Learned estimates of DFT results

ML-r²SCAN run on Y2GeO5 (yttrium oxyorthogermanate) (space group P21/c) finished: r2SCAN-calculated gap in the absence of spin-orbit effects = 4.68 eV